Approximate values from a learned model for real and hypothetical materials

When In7Ti22Zr4N12 (No. 65) is calculated with ML-r2SCAN meta-GGA, the αV/3 at 300 K is 7.9 ppm/°C.

When Re2Al3SiO13 (No. 162) is calculated with ML-r2SCAN, quasi-harmonic to first order, the average linear CTE at 300 K (r2SCAN) is 4.8 ppm/°C.

We ran ML-r2SCAN, quasi-harmonic to first order on ZrTa2O7 (P-1) and found that its average linear CTE at 300 K (r2SCAN) is 3.5 ppm/°C.

We ran ML-r2SCAN+rVV10 on SnGeS2 (No. 44) and found that its αV/3 at 300 K is 13.1 ppm/°C.

We ran ML-r2SCAN, quasi-harmonic to first order on CdTl3CaKBr2Cl6 (No. 99) and found that its average linear CTE at 300 K (r2SCAN) is 28.3 ppm/°C.

We ran ML-r2SCAN+rVV10, quasi-harmonic to first order on Sr9As7 (No. 189) and found that its average linear CTE at 300 K (r2SCAN) is 14.1 ppm/°C.

When Mo2Zn8S7O6 (No. 35) is calculated with ML-r2SCAN, quasi-harmonic to first order, the average linear CTE at 300 K (r2SCAN) is 4.7 ppm/°C.

We ran ML-r2SCAN+rVV10, quasi-harmonic to first order on CdGd2S4 (No. 227) and found that its average linear CTE at 300 K (r2SCAN) is 6.6 ppm/°C.

We ran ML-r2SCAN meta-GGA on Tb3MgGa9Rh (C2) and found that its αV/3 at 300 K is 14.2 ppm/°C.

We ran ML-r2SCAN, quasi-harmonic to first order on AlSc6Ba2S12 (No. 2) and found that its average linear CTE at 300 K (r2SCAN) is 13.1 ppm/°C.

When Bi2S2Se (R-3m) is calculated with ML-r2SCAN+rVV10, the αV/3 at 300 K is 14.3 ppm/°C.

When AuNiY2 (No. 11) is calculated with ML-r2SCAN, quasi-harmonic to first order, the average linear CTE at 300 K (r2SCAN) is 11.9 ppm/°C.